Li3CeBi2S6 (C2/m, No. 12), hydrogen interstitial (H_i), in the growth that favours it most
functional: ML-r2SCAN+rVV10 with HSE06 band edges
remark: further charges may be stable
formation energy ΔE_f with the Fermi level at the center of the bandgap: 1.36 eV